Surrogate-model predictions for possibly hypothetical materials (not simulated directly)

With ML-r²SCAN with hybrid band edges, we obtain for amorphous Pr0.8Sr0.2O1.5 on GaN (remark: a learned potential made the glass; this method failed a lab check; 4f levels left out) an electron barrier of 1.45 eV.

With ML-r²SCAN, we obtain for Gd2O3 (311) in C2/m, No. 12 (from the bulk band edges) an ionization energy of 5.87 eV.

With ML-HSE, we obtain for Ag6VNbS8 in P-4m2, No. 115 an estimated band gap of 1.84 eV.

Calculations on a dilute Si solute in Ag in Fm-3m with ML-r²SCAN yield a heat of solution from its element of 0.88 eV.

With ML-r²SCAN+rVV10, we obtain for Rb3TeS2 in P-62m, No. 189 a mean electron effective mass of 0.41 m_e.

Calculations on Fe on Mg's site in BaMg2P2 in P-3m1 with ML-HSE (remark: further charges may be stable) yield a transition level above valence band (0/-1) of 1.71 eV.

Calculations on Pu3TiTa3N8 in R-3m, No. 166 with ML-r²SCAN yield a formation energy of -1.48 eV/atom.

Calculations on Bi3SbSe3 in R3m with ML-r²SCAN yield a shear modulus of 15.8 GPa.